Estimates, from a fitted model

ML-estimated hardness [gigapascals]
ordered Sr1.5Ca0.5Ge is 1.99
F is 0.52
LiClO3 (P2_13) is 1.65
Ru0.27Rh0.73 is 1.60
InFe2B2 is 8.2
Ba3Fe10O17 is 5.2
HfCu5Sn0.5Ge1.5 is 4.85
Pt0.199Ir0.012Fe2.8Ni0.962Cu0.027 (P4/mmm) is 2.84
VPb2 is 1.47
Na3Be3Bi2Sb3As2 is 2.22
NdTaGe3 (P6_3/mmc) is 5.7
Sb4(Bi2Te6)3 is 0.70
V3.44Ge0.56 is 7.7
EuTa4Pb2ClO15 is 6.0
TaNbTiOs is 6.7
Mn0.1Pt0.9 (Fm-3m) is 1.58
PrAlFe3B6 is 17.2
ScIr3 is 3.48
SiH4 is 0.98
La4TlBiTe8 is 1.68
FeLa3 is 1.40
Si0.86Sn0.14 is 7.9
Sr3Ta2Zn3P2O16 is 6.0
Bi2.92In0.0016Pb0.0184Te1.01Se1.73S0.32 is 0.94
Li2MgSi is 3.27
Ti2Al0.9Sn0.1C (P63/mmc) is 5.2
TbNbTiMoW is 4.44
HoIr3 is 6.3
ErPbN is 3.25
Fe0.3284Pd16.0916Si4 is 4.75
BC13Co12Ge3Li is 12.9